the interface of Ca0.5Pb0.5SnO3 with Sr0.5Pb0.5TiO3, pseudomorphic on BiAl0.75Sc0.25O3(001) was studied in an ML model of a dielectric-dependent hybrid + SOC (remark: this method failed a lab check), where its conduction band offset ΔE_c (positive if lower in Ca0.5Pb0.5SnO3) equals -0.77 eV.
the interface of β-AlIn0.5Ga0.5O3 with β-In0.5Ga1.5O3, pseudomorphic on β-Ga2O3(010) was studied in an ML model of a dielectric-dependent hybrid + SOC (remark: this method failed a lab check), where its conduction band offset ΔE_c (positive if lower in β-AlIn0.5Ga0.5O3) equals -0.54 eV.
the interface of β-Al0.75Ga1.25O3 with β-AlGaO3, pseudomorphic on β-Al1.25In0.5Ga0.25O3(−201) was studied in an ML model of a dielectric-dependent hybrid + SOC (remark: this method failed a lab check), where its conduction band offset ΔE_c (positive if lower in β-Al0.75Ga1.25O3) equals 0.25 eV.
the interface of BaTiO3 with CaZrO3, pseudomorphic on SrSnO3(001) was studied in an ML model of a dielectric-dependent hybrid + SOC (remark: this method failed a lab check), where its conduction band offset ΔE_c (positive if lower in BaTiO3) equals 2.23 eV.